ML-r2SCAN predicts that ScGaHfO$_5$ in P2/m, #10 has a hole mass of 2.51 m0. ML-r2SCAN+rVV10 gives Zn(0001) on Sr-ended SrHfO3(010) (orthorhombic perovskite structure) (remark: this method failed a lab check) a work of separation W$_{sep}$ of 0.83 J/m². ML-r2SCAN gives the Al host with Y solute at T = 800 K a Gibbs free energy of grain boundary segregation of -0.91 eV. ML-r2SCAN gives Pt$_3$Fe$_4$Ga$_2$ in C2/m, #12 a formation energy of -0.33 eV atom⁻¹. ML-r2SCAN with hybrid band edges predicts that the 4H-SiC/Al$_{0.7}$Y$_{0.3}$O$_{1.09}$N$_{0.27}$ interface (remark: a learned potential made the glass; this method failed a lab check) has a conduction band offset (insulator relative to the semiconductor) of 0.59 eV. ML-r2SCAN gives a PdSn$_4$ contact on aluminum arsenide (001) an interfacial energy γ of 0.71 J/m². ML-r2SCAN+rVV10 predicts that Na2TiF6 in R-3 has a hole mass of 13.9 m0. ML-r2SCAN+rVV10 gives Sn$_2$Hg$_3$GeSb$_3$AsP$_2$ in P1, #1 (remark: without LO-TO splitting) a maximum zone-center phonon frequency (no LO-TO splitting) of 339 cm^-1. ML-HSE06 predicts that Ba$_3$SbAs in P2$_1$/c, #14 has an estimated energy band gap of 1.20 eV. ML-r2SCAN gives V$_2$Mn$_3$Ru$_3$ in R3m, #160 an estimated energy band gap of 0.00 eV. ML-r2SCAN predicts that Sr$_2$MgMoN$_4$ in Pmn2$_1$, #31 has a low-frequency dielectric constant of 11.2. ML-r2SCAN predicts that PtAl$_2$ in Fm$\bar{3}$m, #225 has a bulk resistivity at room temperature of 6.7 micro-ohm cm. ML-r2SCAN+rVV10 gives Sc(0001) on MoSi2(001) (molybdenum disilicide structure) (remark: this method failed a lab check) a work of separation W$_{sep}$ of 4.04 J/m². ML-r2SCAN+U and HSE06 gives Ba$_7$Mg$_4$O$_{12}$ in P2$_1$/c, #14 an optical dielectric constant of 3.45. ML-r2SCAN+rVV10 predicts that SrBe$_2$As$_2$ in P$\bar{3}$m1, #164 (at 300 K) has a lattice thermal conductivity κ$_{pure}$ of isotopically pure material of 20.6 W m-1 K-1. ML-r2SCAN predicts that Na in Au at 550 K has a Gibbs free energy of grain boundary segregation of -0.24 eV. ML-r2SCAN+rVV10 predicts that Mg$_2$HgCdS$_4$ in P$\bar{4}$2m, #111 has an α$_V$/3 at 300 K of 3.8 ×10⁻⁶ K⁻¹. ML-r2SCAN+rVV10 with HSE06 band edges predicts that I4/mmm Sr2TiO4(001) on Fm-3m BaSe(100) has a valence band offset ΔE$_v$ (positive if lower in the substrate) of -0.89 eV. ML-r2SCAN+rVV10 with HSE06 band edges gives ruthenium dioxide (110) on top of BaTiSi$_3$O$_9$(0001) (remark: this method failed a lab check) an electron Schottky barrier of 2.88 eV. ML-r2SCAN gives silicon aluminum phosphorus oxide glass (Si$_{0.74}$Al$_{0.2}$P$_{0.06}$O$_{1.93}$) (remark: a learned potential made the glass) a low-frequency dielectric constant of 4.22. ML-r2SCAN+rVV10 with HSE06 band edges predicts that monolayer BiOCl on CoSi2(111) (remark: this method failed a lab check) has an electron Schottky barrier of 0.24 eV. ML-r2SCAN gives Y$_6$Mg$_6$N$_4$Se$_7$Br$_2$F$_2$ in C2/m, #12 a shear elastic modulus of 40.5 GPa. ML-r2SCAN predicts that Ba2Fe5Ti3 in P-4m2 has a Drude plasma frequency of 2.26 eV. ML-r2SCAN+rVV10 with HSE06 band edges predicts that monolayer antimonene on ZrN(100) (remark: this method failed a lab check) has an electron Schottky barrier of 0.52 eV. ML-r2SCAN gives NiPO3 in P-1, #2 an estimated energy band gap of 2.20 eV. ML-r2SCAN+U on a learned potential's paths gives vacancy-mediated oxygen self-diffusion in AlZnFeSnO$_5$ in P1, #1 (ion charge: -2, path: the easiest) a migration energy of 0.79 eV. ML-r2SCAN+rVV10 with HSE06 band edges gives Bi incorporated on the Se sublattice in La3CuSnSe7 in P63 (at the chemical potential limit most favorable to the defect) (remark: further charges may be stable) a midgap formation energy of 1.94 eV. ML-r2SCAN+rVV10 predicts that Ge-Sb-Se glass (28 at.% Sb and 23 at.% Se, balance Ge) (remark: a learned potential made the glass) has a formation energy E$_f$ of 0.04 eV atom⁻¹. ML-r2SCAN predicts that the (112) surface of PtTiO$_4$ in I$\bar{4}$m2, #119 has an E$_{surf}$ of 1.26 J/m². ML-r2SCAN predicts that a-SiO$_2$/(Tm,Pa)O$_x$/a-HfO$_2$ (Tm:Pa = 75:25 in the interlayer) (remark: a learned potential made the glass; this method failed a lab check; the HfO2 is largely crystalline) has a V$_t$ shift of -0.142 V. ML-r2SCAN+rVV10 predicts that CaO$_2$H$_2$(0001) on gallium selenide (0001) [P6$_3$/mmc] (remark: this method failed a lab check) has a work of separation W$_{sep}$ of 0.24 J/m². ML-r2SCAN+rVV10 gives a neutral bismuth vacancy defect in Cs$_2$TlBi in P2$_1$/m, #11 (Bi-rich) a formation enthalpy of 1.67 eV.